Machine-learning estimates, not calculations

Within ML-HSE06, Mg on Ga's site next to a vacancy of Ga in wurtzite GaN (P63mc) (remark: shallow levels aren't counted) is found to have an energy of the 0/-1 transition above the valence band top of 1.25 eV.
Within estimated HSE06, arsenic in place of one nitrogen atom paired with a calcium atom occupying an aluminum site in wurtzite AlN (remark: shallow levels aren't counted) is found to have a transition level for +3/+2 relative to the VBM of 0.9 eV.
Within ML-HSE06, a complex of the In-on-C substitution and Si on the C sublattice at nearest-neighbour separation in cubic diamond (C) (remark: shallow levels aren't counted) is found to have a transition level above valence band (0/-1) of 3.01 eV.
Within estimated HSE06, interstitial F and the N interstitial side by side in monoclinic HfO2 (remark: shallow levels aren't counted) is found to have a +3/+2 ionization level above the VBM of 0.38 eV.